CoNiGe2 (Pmn2_1, no. 31), (010) slab; ML-r²SCAN; work function: 4.6 eV
amorphous Nb88V12 oxide; ML-r²SCAN+rVV10 (remark: a learned potential made the glass); energy of formation: -2.8 eV atom⁻¹
amorphous La65As29Ti6 oxynitride with 20% N; ML-HSE (remark: a learned potential made the glass); estimated band gap including tail states: 3.9 eV
Mn3TeO6 (R-3, no. 148); ML-r²SCAN (remark: without LO-TO splitting); highest optical phonon frequency at Γ: 704 cm-1
copper cadmium tin sulfide (001) on a Ba2ZnAs2 (010) substrate; ML-r²SCAN+rVV10 (remark: this method failed a lab check); interface separation energy: 1.0 J m-2
Mg2Sc3Fe12Hg4W3 (Cm, no. 8); ML-r²SCAN; plasma frequency: 2.1 eV
amorphous Sb28La8Te64; ML-r²SCAN+rVV10 (remark: a learned potential made the glass); energy of formation: -0.2 eV atom⁻¹
C8H20ClLiO8 (C2/c, no. 15), neutral vacant H site, H-rich; ML-r²SCAN+rVV10; formation enthalpy: 1.7 eV
BaHfN2 (P4/nmm, no. 129), (001) slab, from the bulk band edges; ML-HSE; ionization potential: 2.4 eV
junction between gallium antimonide and In0.125Al0.875As0.1875Sb0.8125, coherently strained to (110)-oriented GaSb; ML-HSE06 + SOC (remark: this method failed a lab check); valence-band edge of GaSb above that of In0.125Al0.875As0.1875Sb0.8125: 0.5 eV
MnZr3S8 (R-3m, no. 166); ML-r²SCAN+rVV10; E_form: -1.5 eV atom⁻¹
aluminum phosphide (110)/rhombohedral gallium oxide (0001) heterojunction; ML-r²SCAN+rVV10 with HSE06 band edges; valence-band edge of AlP above that of Ga2O3: 2.6 eV
Y9Al3Ga4O24 (R-3, no. 148), (21-31) slab; ML-RPBE; E_ad of O using RPBE: 1.4 eV
V3Ge on a CdZnTe2 (001) substrate; ML-r²SCAN; γ_int: 1.1 J m-2
lead on a cadmium sulfide (10-10) substrate; ML-r²SCAN; γ_int: 0.3 J m-2
Ca3VC2O2 (C2/m, no. 12); ML-r²SCAN; E_form: -1.6 eV atom⁻¹
sodium (110)/aluminum fluoride (10−10) (rhombohedral trifluoride type) stack; ML-r²SCAN+rVV10 (remark: this method failed a lab check); work of interfacial separation per unit area: 0.5 J m-2
Fd-3m MgAl2O4(100) on P4/nmm LaSF(001), fit 2; ML-r²SCAN+rVV10 with HSE06 band edges; valence-band edge of MgAl2O4 above that of LaSF: -1.8 eV
NaCl (Fm-3m, no. 225), at 300 kelvin; ML-r²SCAN+rVV10; isotope-pure lattice thermal conductivity (LTC): 5 W/(m K)
In–Si–W–O glass (20.1 at.% In, 8.3 at.% Si, 6.2 at.% W and 65.4 at.% O); ML-r²SCAN+rVV10 (remark: a learned potential made the glass); Young's modulus: 80 GPa
FeMoInB glass (atomic ratio Fe:Mo:In:B = 76:6:4:14); ML-r²SCAN (remark: a learned potential made the glass); density ρ: 7.7 g/cm3
PbCrSeO6 (C2, no. 5), (20-1) slab, from the bulk band edges; ML-HSE; ionization potential: 6.8 eV
Ba6AlSi3Ni2Sn (Cmmm); ML-r²SCAN; plasma frequency: 2.0 eV
amorphous As41Si12Se23Te24; ML-r²SCAN+D3 (remark: a learned potential made the glass); ΔE_f: 0.0 eV atom⁻¹